Rough figures, taken from calculations and perturbed at random

approximate HSE06 predicts that Y on Hf's site next to Y on Hf's site in polar orthorhombic HfO2 (space group Pca21) has a thermodynamic charge transition level (0/-2) from the valence band of 0.82 eV.

approximate HSE06 gives the N_O-Sr_Hf complex in Hf0.5Zr0.5O2 in hafnia's polar orthorhombic form, with Hf and Zr in alternate (001) planes a 0/-1 level relative to the VBM of 2.29 eV.

approximate HSE06 predicts that a complex of Sn on the Si site and a Cl_i interstitial in diamond cubic Si (space group Fd-3m) (remark: Sn_Si–Cl_i(+1) is lower with its parts further apart) has a pair binding energy for a Fermi level at the valence band's top of -0.29 eV.

approximate HSE06 gives the C_Al-O_i complex in α-Al2O3 a binding energy of the pair in charge state -3 of 2.31 eV.